Properties predicted by machine learning for materials that may not exist:

ML-r²SCAN+U and HSE06 gives barium gold gallium selenide (BaAuGaSe3) (Pccn) a high-frequency dielectric constant of 6.32.

ML-r²SCAN+rVV10 with HSE06 band edges predicts that the Cs vacancy in CsLa3GeSe7 (P6_3) (growth conditions giving the lowest defect formation energy) (remark: further charges may be stable) has a defect formation energy at mid-gap of 0.32 eV.

ML-r²SCAN and r²SCAN+rVV10 gives KRb3Mg3ZnAs3N (Aem2) a static εr of 11.6.

ML-DFT-r2SCAN predicts that the (010) surface of Mg2TiO4 (Pbca) has a surface energy γ of 1.26 J/m2.